Machine-learning estimates, not calculations

ML-r2SCAN+rVV10 gives face-centered cubic Pd(110) covered by Cu3Au-type HfIr$_3$(110) an ideal work of separation (W$_{sep}$) of 5.8 J/m^2. ML-r2SCAN+rVV10 predicts that cubic LaMg(100) covered by orthorhombic Ti$_6$Ge$_5$(010) has an ideal work of separation (W$_{sep}$) of 2.4 J/m^2. ML-r2SCAN+rVV10 predicts that Pm-3m ThRh3(111) on Fm-3m Ac(111) has an ideal work of separation (W$_{sep}$) of 3.1 J/m^2. ML-r2SCAN+rVV10 gives Ag(111) on CaWO4(112) (scheelite structure) (remark: this method failed a lab check: a work of adhesion's change between two substrates) a separation work of 0.6 J/m^2. ML-r2SCAN+rVV10 gives layered LiNbO$_2$(0001) covered by B2 SmRh(111) (remark: this method failed a lab check: work of separation) an ideal work of separation (W$_{sep}$) of 1.9 J/m^2. ML-r2SCAN+rVV10 predicts that hexagonal WN(10$\bar{1}$2) covered by cubic LaB$_6$(111) has an ideal work of separation (W$_{sep}$) of 2.9 J/m^2. ML-r2SCAN+rVV10 predicts that Cmcm Hf3AlN(001) on Pm-3m RbAu(110) (remark: this method failed a lab check: work of separation) has an ideal work of separation (W$_{sep}$) of 1.7 J/m^2. ML-r2SCAN+rVV10 gives Pm-3m Cu3Au(111) on P63/mmc Ti3AlC2(0001) an ideal work of separation (W$_{sep}$) of 4 J/m^2. ML-r2SCAN+rVV10 predicts that Pm-3m TmIn3(111) on I-4 Zr3Te(101) has an ideal work of separation (W$_{sep}$) of 2.1 J/m^2. ML-r2SCAN+rVV10 gives hexagonal Ta$_2$GaC(0001) covered by cubic HfRu(110) an ideal work of separation (W$_{sep}$) of 4.8 J/m^2. ML-r2SCAN+rVV10 predicts that Pm-3n Nb3Pt(110) on Fm-3m PbS(110) (remark: this method failed a lab check: work of separation) has an ideal work of separation (W$_{sep}$) of 2.6 J/m^2. ML-r2SCAN+rVV10 gives tetragonal Hf$_2$Si(211) covered by face-centered cubic Rh(111) an ideal work of separation (W$_{sep}$) of 5.3 J/m^2. ML-r2SCAN+rVV10 predicts that monoclinic Pt$_6$Si$_5$(001) covered by cubic ScPt$_3$(111) has an ideal work of separation (W$_{sep}$) of 3.5 J/m^2. ML-r2SCAN+rVV10 predicts that cubic YZn(111) covered by cubic PrH$_2$(111) has an ideal work of separation (W$_{sep}$) of 1.6 J/m^2. ML-r2SCAN+rVV10 predicts that orthorhombic LaBO$_3$(101) covered by cubic LuRh$_2$(100) (remark: this method failed a lab check: work of separation) has an ideal work of separation (W$_{sep}$) of 1.8 J/m^2. ML-r2SCAN+rVV10 gives hexagonal Cr$_2$AlC(0001) covered by hexagonal Cd(0001) an ideal work of separation (W$_{sep}$) of 2.6 J/m^2. ML-r2SCAN+rVV10 gives the BN(0001) (layered boron nitride type)–Ag(001) interface (remark: this method failed its lab check) a separation work of 0.4 J/m^2. ML-r2SCAN+rVV10 predicts that P4bm Ba2TiSi2O8(100) on P63/mmc Na3P(10-10) has an ideal work of separation (W$_{sep}$) of 1 J/m^2. ML-r2SCAN+rVV10 gives orthorhombic Ba$_2$In$_2$O$_5$(100) covered by rhombohedral Ca$_2$PI(10$\bar{1}$4) an ideal work of separation (W$_{sep}$) of 1.1 J/m^2. ML-r2SCAN+rVV10 predicts that Cmc21 BaMgF4(010) on Pnma CaSnO3(010) has an ideal work of separation (W$_{sep}$) of 0.8 J/m^2. ML-r2SCAN+rVV10 gives tetragonal Ba$_2$ZnN$_2$(101) covered by hexagonal Sc$_2$O$_2$S(0001) an ideal work of separation (W$_{sep}$) of 0.5 J/m^2. ML-r2SCAN+rVV10 predicts that cubic CoAl$_2$O$_4$(111) covered by cubic ZrRh$_3$(111) (remark: this method failed a lab check: work of separation) has an ideal work of separation (W$_{sep}$) of 2.3 J/m^2. ML-r2SCAN+rVV10 gives orthorhombic MoO$_3$(100) covered by CaCu5-type YCo$_5$(10$\bar{1}$0) (remark: this method failed a lab check: work of separation) an ideal work of separation (W$_{sep}$) of 3.2 J/m^2. ML-r2SCAN+rVV10 gives the matlockite-type LaOBr(001)–Rh(111) interface (remark: this method failed a lab check: a work of adhesion's change between two substrates) a separation work of 0.6 J/m^2.